ML-r2SCAN+rVV10 with HSE06 band edges gives the rhombohedral Sb2TeSe2(0001)/hexagonal GaS(0001) heterojunction a valence band discontinuity ΔEv (positive if higher in Sb2TeSe2) of 1.06 eV.